Within ML-r²SCAN with spin–orbit coupling, C28H22Cl4O2 (P-1) is found to have a valence spin splitting of 0.00 meV.
Within ML-r²SCAN with spin–orbit coupling, Ba2PdH4 (I4/mmm) is found to have a valence spin splitting of 0.00 meV.
Ga$_4$As$_2$O$_9$ (Pbam) was studied in ML-r²SCAN with spin–orbit coupling, where its valence spin splitting equals 0.00 meV.
AgGe$_{23}$O$_{47}$ (Pm) was studied in ML-r²SCAN with spin–orbit coupling, where its valence spin splitting equals 0.01 meV.
MgI$_2$ (magnesium iodide) (P$\bar{3}$m1) was studied in ML-r²SCAN with spin–orbit coupling, where its valence spin splitting equals 0.00 meV.
CdZn3Se4 (I-42m) was studied in ML-r²SCAN with spin–orbit coupling, where its valence spin splitting equals 0.00 meV.
Within ML-r²SCAN with spin–orbit coupling, KSrBr$_3$ (potassium strontium bromide) (Pnma) is found to have a valence spin splitting of 0.00 meV.
Ba3La2Ti2Nb2O15 (P-3m1) was studied in ML-r²SCAN with spin–orbit coupling, where its valence spin splitting equals 0.00 meV.